# Machine-learning estimates for materials that may not exist (not simulated directly)

Calculations on a C atom occupying a P lattice site (C_P) in tetragonal ordered ZnGe0.5Si0.5P2 [I-4] (at the chemical potential limit most favorable to the defect) with ML-r2SCAN with HSE06 band edges (remark: further charges may be stable) yield a formation energy with Fermi level in mid gap of 1.76 eV. With ML-r2SCAN with HSE06 band edges, we obtain for a Mn atom occupying an Au lattice site (Mn_Au) in tetragonal AuGaO2 [P42/mmc] (at the chemical potential limit most favorable to the defect) (remark: further charges may be stable) a formation energy with Fermi level in mid gap of 2.05 eV. With ML-r2SCAN with HSE06 band edges, we obtain for a Cl-on-S antisite (Cl_S) in orthorhombic CdSbS2Cl [Pnma] (at the chemical potential limit most favorable to the defect) (remark: further charges may be stable) a formation energy with Fermi level in mid gap of 0.13 eV. With an ML model of the study of a defect (r2SCAN, against HSE06's band edges), we obtain for interstitial Cu in ZnCN2 [I-42d] (remark: further charges may be stable) a defect's formation energy in mid-gap, under the growth that favours it of 2.36 eV. Calculations on a vacant F site (Va_F) in monoclinic ordered MgIn0.5Al0.5F4 [C2/m] (at the chemical potential limit most favorable to the defect) with ML-r2SCAN with HSE06 band edges (remark: further charges may be stable) yield a formation energy with Fermi level in mid gap of 2.08 eV. Calculations on a Sn-on-Zr antisite (Sn_Zr) in tetragonal Ba2ZrSnO6 [P4mm] (at the chemical potential limit most favorable to the defect) with ML-r2SCAN with HSE06 band edges (remark: further charges may be stable) yield a formation energy with Fermi level in mid gap of -0.09 eV. Calculations on an interstitial F atom (F_i) in monoclinic Cu2ZnSiSe2S2 [C2] (at the chemical potential limit most favorable to the defect) with ML-r2SCAN with HSE06 band edges (remark: further charges may be stable) yield a formation energy with Fermi level in mid gap of 1.50 eV. With ML-r2SCAN+rVV10 with HSE06 band edges, we obtain for a vacant Ge site (Va_Ge) in monoclinic SnGe2S3 [P21/m] (at the chemical potential limit most favorable to the defect) (remark: further charges may be stable) a formation energy with Fermi level in mid gap of 0.00 eV. Calculations on an Ag-on-Sc antisite (Ag_Sc) in orthorhombic ScAgSe2 [P212121] (at the chemical potential limit most favorable to the defect) with ML-r2SCAN with HSE06 band edges (remark: further charges may be stable) yield a formation energy with Fermi level in mid gap of -0.08 eV. With ML-r2SCAN with HSE06 band edges, we obtain for a vacant Ga site (Va_Ga) in monoclinic GaVO4 [P2/c] (at the chemical potential limit most favorable to the defect) (remark: further charges may be stable) a formation energy with Fermi level in mid gap of 3.99 eV. Calculations on a Sr atom occupying a Zn lattice site (Sr_Zn) in orthorhombic Zn2BeO3 [Imm2] with an ML model of the study of a defect (r2SCAN, against HSE06's band edges, with one trapped carrier's self-interaction removed) (remark: further charges may be stable) yield a defect's formation energy in mid-gap, under the growth that favours it of 2.00 eV. With ML-r2SCAN+rVV10 with HSE06 band edges, we obtain for Zn vacancy in MgZnTe2 [I-42d] (in the growth that favours it most) (remark: further charges may be stable) a formation energy with Fermi level in mid gap of 0.82 eV. Calculations on Cu vacancy in Ag4Cu2SbAsS8 [P-4] with an ML model of the study of a defect (r2SCAN, against HSE06's band edges) (remark: further charges may be stable) yield a defect's formation energy in mid-gap, under the growth that favours it of 0.29 eV. With ML-r2SCAN with HSE06 band edges, we obtain for an O atom occupying a F lattice site (O_F) in orthorhombic Mg3Sc2F12 [Pnnm] (at the chemical potential limit most favorable to the defect) (remark: further charges may be stable) a formation energy with Fermi level in mid gap of 1.49 eV. With ML-r2SCAN with HSE06 band edges, we obtain for an interstitial H atom (H_i) in orthorhombic TiGeO4 [Cmmm] (at the chemical potential limit most favorable to the defect) (remark: further charges may be stable) a formation energy with Fermi level in mid gap of -0.26 eV. Calculations on a K-on-H antisite (K_H) in tetragonal NH4KI2 [I41/amd] (at the chemical potential limit most favorable to the defect) with ML-r2SCAN with HSE06 band edges (remark: further charges may be stable) yield a formation energy with Fermi level in mid gap of 1.74 eV.